Properties predicted by machine learning for materials that may not exist (not calculations).

With ML-r2SCAN, we obtain for a HfGa2 contact on 4H-SiC (000-1) an interfacial energy γ of 1.8 J/m^2.

With ML-r2SCAN, we obtain for Pd3Pb on InGaP2(001) an interfacial energy γ of 0.1 J/m^2.

With ML-r2SCAN, we obtain for Nb3Pt on In2AsP(001) an interfacial energy γ of 0.4 J/m^2.

With ML-r2SCAN, we obtain for ZrB2 on AlGaAs2(110) an interfacial energy γ of 1.6 J/m^2.

Calculations on a Nb3In contact on ZnO (000-1) with ML-r2SCAN yield an interfacial energy γ of -1.6 J/m^2.

Calculations on a VPd2 contact on Si (111), with segregated Pt with ML-r2SCAN yield an interfacial energy γ of -1.1 J/m^2.

With ML-r2SCAN, we obtain for a NbAu2 contact on AlN (10-10) an interfacial energy γ of 2.0 J/m^2.

With ML-r2SCAN, we obtain for a VNi2Ga contact on 3C-SiC (001) an interfacial energy γ of 1.4 J/m^2.